According to ML-r2SCAN with HSE06 band edges, TiRh3 on top of Si(111), with segregated S (remark: this method failed a lab check) has an electron barrier of 0.59 eV.

At the ML-DFT-r2SCAN level, ZrNi2Ga on InAlP2(110) shows an interface energy of 0.17 J/m².

According to ML-DFT-r2SCAN, monoclinic Eu2PtSi in P21/m has a shear modulus of 23.3 GPa.

At the ML-DFT-r2SCAN level, V2AlC on top of BeTe(110) shows an interface energy of 0.95 J/m².

According to ML-DFT-r2SCAN, the (110) face of tetragonal ZnSnAs2 (zinc tin arsenide) in I-42d has an ionization potential of 5.10 eV.

At the ML-r2SCANh level, YIn12Al3P16 in I-43m shows a formation energy of -0.50 eV/atom.

According to ML-r2SCAN+rVV10, monoclinic Cu2HgSnTe3S in Cm has a shear modulus of 20.6 GPa.

According to ML-DFT-r2SCAN, hexagonal Ca4HfAg2F14 in P63/mcm has an electronic permittivity of 2.44.